Predictions of a model fitted to DFT for possibly hypothetical materials:

Compound & Space group & Functional & C44 [GPa] \\
\hline
HgH30C19N2O9 & Cm & ML-r2SCAN+rVV10 & 6 \\
SmMn5 & P6/mmm, hexagonal & ML-r²SCAN & 47 \\